Estimates, from a fitted model

# ML-estimated static dielectric constant; ML-estimated Debye temperature Θ_D [K]; ML-estimated forbidden gap [eV]; ML-estimated total thermal conductivity [W/(cm K)]
Fd-3m La2Mn2O7, 21, 500, 1.66, 0.0361
Pcca BiBrF8, 9, 177, 3.78, 0.0069
Sr2CuGe2O7, 9, 382, 2.98, 0.0303
YbGeAsO6, 12, 485, 3.81, 0.060
pyrochlore Y2Pt2O7, 13, 451, 1.97, 0.065
Y2ZnMnO6, 18, 475, 2.22, 0.0248
Mg26Sn9Ge4, 23, 378, 0.40, 0.0383
Ca2Mg2GaP3O5, 12, 480, 2.62, 0.0263